crystal, space group, functional, modulus of rigidity [GPa]
monoclinic MgCr2Bi2SO9, P2/c, ML-r2SCAN+rVV10, 45.9
tetragonal S3LaAu4, P4/mmm, ML-DFT (r2SCAN), 16.1
triclinic (NO2)IrF6, P-1, ML-r2SCAN+rVV10, 9.3
monoclinic Sc7V3Te16, Cm, ML-DFT (r2SCAN), 19.5
monoclinic C6H6CoRbF4N4, Pc, ML-r2SCAN+rVV10, 8.5
monoclinic La2CoPd6Pt7, Pm, ML-DFT (r2SCAN), 57
monoclinic ZnCd6Hg2S9, C2/c, ML-DFT (r2SCAN), 17.1
triclinic C8H14O12Ca, P-1, ML-r2SCAN+rVV10, 12.3
cubic Sr6PtO8, Fm-3m, ML-DFT (r2SCAN), 53
orthorhombic KGeRhAuSe, Pbca, ML-r2SCAN+rVV10, 20.3
monoclinic Te3AsP3Se3, Cc, ML-r2SCAN+rVV10, 12.0
hexagonal FeB3C3, P63/mcm, ML-DFT (r2SCAN), 123